Estimates, from a fitted model

Table. ML-estimated shear modulus [GPa].
As2Cr is 83
MnNi0.21Cu0.79Sb is 37.3
Mn0.87Fe0.058Ru0.0387Ga0.3333 is 66
Ni3.04Al0.8096V0.0704Ta0.08 is 85
Zr3AlO [Pm-3m] is 73
O8Sr2Ti3 is 75
YbZr is 21.4
B2Cd3O12Si3 is 62
Co2NbO8Re is 52
MoSeV is 55
CsS6ScSe2 is 9.5
Pb(FeB)2 is 67
PrSi5 is 48.8
Cs2F7Fe2Li is 20.9
Al10Co2Hf is 77
Pb0.98Si0.02 is 10.1
LiO7P2Rh is 45.3
RbBaF3 [Pm-3m] is 17.7
Al6Mn2Nd5 [R-3m, #166] is 37.1
Na0.84Ca0.16Al0.968Mg0.032Si2O6 is 83
Cu2In0.01Sn0.99Te3 is 19.0
MgH6SiO6 is 30.6
Al2CaGd2O7 is 109
F7KPdRb2 is 13.8